Zr in Mo at 600 K / ML-r2SCAN / free energy change per solute atom on segregation from the bulk to grain boundaries -0.62 eV
Ge solute in W at 500 K / ML-r2SCAN / free energy change per solute atom on segregation from the bulk to grain boundaries -1.52 eV
S in hcp Co at 500 K / ML-r2SCAN / free energy change per solute atom on segregation from the bulk to grain boundaries -0.98 eV
Li solute in Pt at 900 K / ML-r2SCAN / free energy change per solute atom on segregation from the bulk to grain boundaries 0.04 eV
S solute in Al at 800 K / ML-r2SCAN / free energy change per solute atom on segregation from the bulk to grain boundaries -1.03 eV
Ba solute in Al at 750 K / ML-r2SCAN / free energy change per solute atom on segregation from the bulk to grain boundaries -2.21 eV
Cu solute in Au at 800 K / ML-r2SCAN / free energy change per solute atom on segregation from the bulk to grain boundaries -0.16 eV
Bi solute in Ru at 700 K / ML-r2SCAN / free energy change per solute atom on segregation from the bulk to grain boundaries -1.04 eV